Properties predicted by machine learning for known or invented materials:

With ML-r2SCAN, we obtain for BiZrO4 [Cmmm] a shear modulus of 70 GPa. With ML-r2SCAN, we obtain for YClO [Pnma] a shear modulus of 31.1 GPa. Calculations on V2MoGe2 [P4/mbm] with ML-r2SCAN yield a shear modulus of 91 GPa. With ML-r2SCAN, we obtain for Cd2AgZn [Pmmm] a shear modulus of 19.7 GPa. With ML-r2SCAN+rVV10, we obtain for Ag₃HfF₇ [I4̄2d] a shear modulus of 13.1 GPa. With ML-r2SCAN, we obtain for Cu₂MgSe₂ [Pnnm] a shear modulus of 29.8 GPa. With ML-r2SCAN, we obtain for ScZrMoAu [P4mm] a shear modulus of 39.9 GPa. Calculations on Zr₁₁Mo₃SeN₂₀ [P2₁2₁2₁] with ML-r2SCAN yield a shear modulus of 85 GPa. With ML-r2SCAN, we obtain for LiGaTi2O6 [Cm] a shear modulus of 63 GPa. Calculations on SmEr₇W₂Au₈ [P4/m] with ML-r2SCAN yield a shear modulus of 36.8 GPa. With ML-r2SCAN, we obtain for ordered B₄Te₀.₅S₀.₅Pd [Pmma] a shear modulus of 65 GPa. Calculations on La₂Mg₄NCu [Amm2] with ML-r2SCAN yield a shear modulus of 29.1 GPa. With ML-r2SCAN, we obtain for BSi₃C₃N [P3m1] a shear modulus of 207 GPa. Calculations on Be₂TeO₅ [C2/c] with ML-r2SCAN yield a shear modulus of 89 GPa. With ML-r2SCAN+rVV10, we obtain for VTe₃ [P2₁/m] a shear modulus of 16.2 GPa. Calculations on Pt3Te8 [P-3m1] with ML-r2SCAN yield a shear modulus of 24.9 GPa. Calculations on CaIn₂O₂ [R3̄m] with ML-r2SCAN yield a shear modulus of 25.6 GPa. With ML-r2SCAN, we obtain for CuCrP₂S₆ [P2₁/c] a shear modulus of 19.0 GPa. With ML-r2SCAN, we obtain for CsSc₃N₄ [P6̄m2] a shear modulus of 67 GPa. Calculations on HgGa₂S₂ [Pnnm] with ML-r2SCAN yield a shear modulus of 16.2 GPa. Calculations on C₁₀H₁₂Cl₂O₄ [Pm] with ML-r2SCAN+rVV10 yield a shear modulus of 6.4 GPa. With ML-r2SCAN+U, we obtain for LaCr₇O₁₂ [Im3̄] a shear modulus of 117 GPa. Calculations on Sr₈NbB₂S₈ [Cmmm] with ML-r2SCAN+rVV10 yield a shear modulus of 32.7 GPa. Calculations on Ti2V2GaAlC2 [P-6m2] with ML-r2SCAN yield a shear modulus of 129 GPa.